Estimates, from a fitted model

Columns: ML-estimated C_13 [GPa]; ML-estimated heat conductivity [W/(m K)]; ML-estimated volume per atom [Å³]
Ga0.99Pb0.01 | 45.1 42 19.38
Fe0.99Pt0.01CO3 | 77 4.3 9.78
Al0.48Sc0.52N | 122 14 10.97
Al3Au | 67 49 16.88
BaNi2B2C | 92 27 12.67
Mn5O3 | 62 9 11.57
CaB2 | 31.0 53 12.72
Mn3.3Sn0.7 | 34.8 5.7 14.60